Surrogate-model predictions

Within ML-predicted HSE06, a nearest-neighbor pair of an extra, interstitial carbon atom and a zirconium vacancy in monoclinic ZrO2 in P21/c is found to have a binding energy, neutral complex from neutral partners of 9.54 eV.
Nb on the Si sublattice and the Si monovacancy side by side in α-quartz SiO2 was studied in ML-predicted HSE06, where its binding energy of the -3 complex equals 3.96 eV.